Estimated by a model fitted to DFT

| compound | method | ideal work of separation (W_sep) [J m-2] |
|---|---|---|
| rhombohedral KErS2 (0001) covered by trigonal strontium metaantimonate (10-11) | estimated r²SCAN+rVV10 | 0.44 |